# Neural-network predictions for known or invented materials (not first-principles results)

| crystal | space group | system | theory | remark | (0/-) defect level above the top of the valence band [eV] |
|---|---|---|---|---|---|
| AsCdGeP | Cc, No. 9 | substitutional B on the Ge site (BGe) | ML-DD-RSH-CAM | further charges may be stable | 0.00 |
| Ag2F8Zn3 | C2/m, No. 12 | substitutional Ni on the Zn site (NiZn) | ML-DD-RSH-CAM | further charges may be stable | 5.44 |